Estimates, from a fitted model

For each compound: ML-estimated hardness [GPa]; ML-estimated formation energy [eV/atom]; ML-estimated thermal conductivity k [W/(m K)]; ML-estimated bulk modulus K [gigapascals]; ML-estimated Debye temperature [K]
EuAsCo is 4.18, -0.9, 5.3, 64, 258
AlSb4C3 is 4.41, 0.41, 13, 46.0, 239
Co2.93O1.07 is 5.00, -0.52, 15, 171, 400
Cu6Ni3Pd2 is 2.98, -0.06, 110, 160, 337
Mn2O is 7.1, -1.2, 10, 117, 441
Os3C is 11.7, 0.08, 27, 395, 417
Ba0.67Sr0.33Si2 is 4.47, -0.46, 11, 40.6, 325
Ni5Sn8 [I-43m, no. 217] is 4.47, -0.25, 34, 108, 270
PdSr2 is 1.18, -0.44, 11, 28.6, 169
RbLiGd2Se4 is 1.79, -1.9, 1.4, 39.1, 217
InIrWC is 7.3, -0.03, 14, 225, 278
TbNi3Ge3B6 is 13.0, -0.37, 19, 177, 510
CaTi4Ni3O12 [Im-3, no. 204] is 11.3, -2.7, 3.0, 207, 659
SnAu3 is 2.03, -0.10, 41, 116, 144
Zn(BrO3)2 [P2_12_12_1, no. 19] is 2.54, -0.36, 1.7, 20.3, 244
CTa0.32V0.68 is 32.3, -0.62, 28, 302, 768
Ti2Rh0.49Sn0.51Si is 10.2, -0.76, 7.3, 143, 440
La2MnO5 is 7.3, -3.2, 2.8, 133, 395
SnBW is 10.5, -0.11, 22, 187, 368
CrB12 is 28.7, -0.14, 37, 225, 1210
H0.2WSe1.8 [P-6m2, no. 187] is 4.55, -0.53, 4.1, 59, 217
CeYSe3 is 2.57, -2.2, 1.0, 71, 240
AlSiW is 10.3, -0.30, 17, 194, 484
Ho4.65RuP8.35 is 7.7, -1.2, 4.0, 108, 357
HgSiN2 is 9.6, -0.42, 8, 158, 398
TmAs2P is 4.61, -0.79, 6.5, 75, 274
FeCoCrRh is 1.87, -0.09, 36, 181, 439
PtLuSe is 3.81, -1.3, 9, 112, 209
NbV0.75Cr0.25Ga is 6.8, -0.28, 5.3, 162, 401
Ga0.91Al0.09 [Fd-3m, no. 227] is 2.87, -0.06, 40, 62, 268
Ge0.96Si0.04 [Fd-3m, no. 227] is 7.2, -0.03, 18, 74, 371
Si6PdC4 is 15.5, -0.19, 24, 169, 700